Learned estimates of DFT results for possibly hypothetical materials (not simulated directly)

When PtRhBaP2 in I-4m2 is calculated with ML-r2SCAN meta-GGA, the λ × ρ0 is 12.5 ×10⁻¹⁶ Ω m².
We ran ML-r2SCAN+rVV10 on YLaAsSe in R3m and found that its λ × ρ0 is 19.2 ×10⁻¹⁶ Ω m².
We ran ML-r2SCAN meta-GGA on Zn4Au2Pt in Cmmm and found that its λ × ρ0 is 12.4 ×10⁻¹⁶ Ω m².
We ran ML-r2SCAN meta-GGA on NiGa7Cr2Zn4Ba3 in P-42m and found that its λ × ρ0 is 25.0 ×10⁻¹⁶ Ω m².
We ran ML-r2SCAN meta-GGA on Ru3Hf3SiP2 in P-62m and found that its λ × ρ0 is 16.6 ×10⁻¹⁶ Ω m².
When AgPt in C2/m is calculated with ML-r2SCAN meta-GGA, the λ × ρ0 is 10.9 ×10⁻¹⁶ Ω m².
When Sc6SbAs3Se2 in C2/m is calculated with ML-r2SCAN+rVV10, the λ × ρ0 is 20.7 ×10⁻¹⁶ Ω m².
We ran ML-r2SCAN meta-GGA on Zr2Pd9Sn in P4/mmm and found that its λ × ρ0 is 46.6 ×10⁻¹⁶ Ω m².
We ran ML-r2SCAN meta-GGA on Ni6Mg5P in Pnna and found that its λ × ρ0 is 15.4 ×10⁻¹⁶ Ω m².
When IrTi3N in Cmcm is calculated with ML-r2SCAN meta-GGA, the λ × ρ0 is 23.6 ×10⁻¹⁶ Ω m².
When CNbPt4 in C2/m is calculated with ML-r2SCAN+rVV10, the λ × ρ0 is 13.2 ×10⁻¹⁶ Ω m².
When GaMnFe2 in P4mm is calculated with ML-r2SCAN meta-GGA, the λ × ρ0 is 11.7 ×10⁻¹⁶ Ω m².
We ran ML-r2SCAN meta-GGA on Mn2CrTi in Amm2 and found that its λ × ρ0 is 19.6 ×10⁻¹⁶ Ω m².
We ran ML-r2SCAN meta-GGA on Pt8Zn2Zr in C2/m and found that its λ × ρ0 is 17.3 ×10⁻¹⁶ Ω m².
When In3Zn5Ca2 in P-4m2 is calculated with ML-r2SCAN meta-GGA, the λ × ρ0 is 13.5 ×10⁻¹⁶ Ω m².
We ran ML-r2SCAN meta-GGA on Hg6Ag2RbTe2S7 in Cmmm and found that its λ × ρ0 is 69 ×10⁻¹⁶ Ω m².
We ran ML-r2SCAN meta-GGA on Ni6Ga3Nb6Zr14 in P-6m2 and found that its λ × ρ0 is 23.4 ×10⁻¹⁶ Ω m².
When Zn2Pt3Mg in P6/mmm is calculated with ML-r2SCAN meta-GGA, the λ × ρ0 is 12.9 ×10⁻¹⁶ Ω m².
We ran ML-r2SCAN meta-GGA on Al2Ga2Ni3 in C2/m and found that its λ × ρ0 is 12.1 ×10⁻¹⁶ Ω m².
We ran ML-r2SCAN meta-GGA on RhNi2Sc8 in C2/m and found that its λ × ρ0 is 27.4 ×10⁻¹⁶ Ω m².
When Ti6PdV5 in P2/m is calculated with ML-r2SCAN meta-GGA, the λ × ρ0 is 21.8 ×10⁻¹⁶ Ω m².
We ran ML-r2SCAN meta-GGA on Ta2Ni4Si3C3 in C2/c and found that its λ × ρ0 is 22.0 ×10⁻¹⁶ Ω m².
When Ni5Co2Sc8S2 in Pnma is calculated with ML-r2SCAN meta-GGA, the λ × ρ0 is 36.0 ×10⁻¹⁶ Ω m².
We ran ML-r2SCAN meta-GGA on AuNi12Ga16Zn in P-62m and found that its λ × ρ0 is 14.1 ×10⁻¹⁶ Ω m².
We ran ML-r2SCAN meta-GGA on AuV2C in R-3m and found that its λ × ρ0 is 11.5 ×10⁻¹⁶ Ω m².
When Ca2Rh4InSi3 in P-4m2 is calculated with ML-r2SCAN meta-GGA, the λ × ρ0 is 16.5 ×10⁻¹⁶ Ω m².
When GaZnSb in P63/mmc is calculated with ML-r2SCAN+rVV10, the λ × ρ0 is 28.0 ×10⁻¹⁶ Ω m².
When Ti4Rh4Si7 in I4/mmm is calculated with ML-r2SCAN meta-GGA, the λ × ρ0 is 26.5 ×10⁻¹⁶ Ω m².
We ran ML-r2SCAN meta-GGA on Al3AuTh12 in P4/mmm and found that its λ × ρ0 is 14.1 ×10⁻¹⁶ Ω m².
When Pt2PdYSi2 in P-3m1 is calculated with ML-r2SCAN meta-GGA, the λ × ρ0 is 13.8 ×10⁻¹⁶ Ω m².
We ran ML-r2SCAN+rVV10 on Sn3PAs in P21/m and found that its λ × ρ0 is 58.1 ×10⁻¹⁶ Ω m².
We ran ML-r2SCAN meta-GGA on Sr2ZnPd3As4 in P-4m2 and found that its λ × ρ0 is 22.7 ×10⁻¹⁶ Ω m².